Ag3Ti gate electrode on a-HfSiO4 / ML-r2SCAN (remark: a learned potential made the glass) / unrelaxed work of separation 0.83 J/m²
Ba9BeAl3In9Pd (C2/m) / ML-r2SCAN / energy of formation -0.48 eV/atom
Dy9H11S8 (R-3m), Va_S defect, at the chemical potential limit most favorable to the defect / ML-r2SCAN with HSE06 band edges (remark: further charges may be stable) / formation energy with Fermi level in mid gap 0.94 eV
SiYON glass (30.7 at.% Si, 9.2 at.% Y, 30.1 at.% O and 30.1 at.% N) / ML-r2SCAN+rVV10 (remark: a learned potential made the glass) / Young's modulus 142 GPa